Estimated by a model fitted to DFT

estimated r2SCAN+rVV10 predicts that Pmmn Cu3Al(100) on Pnnm NiSb2(110) has a work of separation W_sep of 2.37 J/m^2. estimated r2SCAN+rVV10 predicts that A15 W(110)/Rh2O3(001) (remark: this method failed a lab check: work of separation) has a work of separation W_sep of 5.36 J/m^2. estimated r2SCAN+rVV10 gives Ni(100)/Ta2Se(001) a work of separation W_sep of 1.7 J/m^2. estimated r2SCAN+rVV10 gives P-4m2 AlInAs2(112) [zincblende (110)] on Fd-3m MgAl2O4(100) a work of separation W_sep of 1.91 J/m^2. estimated r2SCAN+rVV10 gives ScPt3(100)/Ni3N(0001) a work of separation W_sep of 4.09 J/m^2. estimated r2SCAN+rVV10 gives Na(110)/PdSi(101) a work of separation W_sep of 1.51 J/m^2. estimated r2SCAN+rVV10 gives Pt(110)/ZnAl2S4(110) (remark: this method failed a lab check: work of separation) a work of separation W_sep of 1.8 J/m^2. estimated r2SCAN+rVV10 gives hexagonal CdS(10-10)/AuBr(001) a work of separation W_sep of 0.24 J/m^2. estimated r2SCAN+rVV10 predicts that P-3m1 PtSe2(0001) on I4/mmm Sr2ZnN2(001) (remark: this method failed a lab check: work of separation) has a work of separation W_sep of 0.68 J/m^2. estimated r2SCAN+rVV10 gives I-42m Zr3GeO8(001) on R-3m MgCN2(01-12) a work of separation W_sep of 0.81 J/m^2. estimated r2SCAN+rVV10 gives P4mm BaTiO3(100) on Pm-3m KMgH3(110) a work of separation W_sep of 1.26 J/m^2. estimated r2SCAN+rVV10 predicts that Ti2InN(0001)/Rh2P(110) has a work of separation W_sep of 4.74 J/m^2. estimated r2SCAN+rVV10 gives Be(0001)/K3As(10-10) (remark: this method failed a lab check: work of separation) a work of separation W_sep of 0.71 J/m^2. estimated r2SCAN+rVV10 predicts that RuGa2(010)/cubic GeTe(111) has a work of separation W_sep of 1.54 J/m^2. estimated r2SCAN+rVV10 gives Nb3B4(001)/ScCl3(0001) (remark: this method failed a lab check: work of separation) a work of separation W_sep of 0.61 J/m^2. estimated r2SCAN+rVV10 predicts that BeS(110)/NiSi3P4(102) has a work of separation W_sep of 0.26 J/m^2. estimated r2SCAN+rVV10 predicts that NbRu(111)/ThRh3(100) has a work of separation W_sep of 5.47 J/m^2. estimated r2SCAN+rVV10 gives ZnGa2O4(100)/ZnIn2Se4(100) a work of separation W_sep of 0.93 J/m^2. estimated r2SCAN+rVV10 gives Fm-3m PaAs(100) on Pm-3m AuZn(110) a work of separation W_sep of 1.72 J/m^2. estimated r2SCAN+rVV10 predicts that PrPt2(111)/HfTe2(0001) has a work of separation W_sep of 1.34 J/m^2. estimated r2SCAN+rVV10 gives CaMg2N2(0001)/MgGeAs2(001) a work of separation W_sep of 0.92 J/m^2. estimated r2SCAN+rVV10 gives Ca3BiN(110)/AlP(110) a work of separation W_sep of 0.87 J/m^2. estimated r2SCAN+rVV10 gives IrO2(100)/NbC(100) a work of separation W_sep of 2.92 J/m^2. estimated r2SCAN+rVV10 predicts that P63/mmc GaSe(0001) on Fm-3m KBr(100) has a work of separation W_sep of 0.2 J/m^2. estimated r2SCAN+rVV10 predicts that Ru(10-10)/ThSe(100) has a work of separation W_sep of 3.62 J/m^2. estimated r2SCAN+rVV10 gives In(101)/TaGe2(10-10) a work of separation W_sep of 1.85 J/m^2. estimated r2SCAN+rVV10 predicts that ThSe(100)/MgAg(110) has a work of separation W_sep of 1.08 J/m^2. estimated r2SCAN+rVV10 gives TaTe2(20-1)/K(110) a work of separation W_sep of 0.94 J/m^2. estimated r2SCAN+rVV10 gives NiTe2(0001)/RbLaSe2(10-14) (remark: this method failed a lab check: work of separation) a work of separation W_sep of 0.38 J/m^2. estimated r2SCAN+rVV10 predicts that PaAs2(001)/Ag2SO4(011) (remark: this method failed a lab check: work of separation) has a work of separation W_sep of 1.43 J/m^2. estimated r2SCAN+rVV10 gives Pm-3m YbHg(111) on Fm-3m Th(111) a work of separation W_sep of 1.87 J/m^2. estimated r2SCAN+rVV10 gives CuZn(110)/SrHfO3(001) (orthorhombic perovskite type) (remark: this method failed a lab check: a work of adhesion's change between two substrates) a work of separation W_sep of 1.06 J/m^2.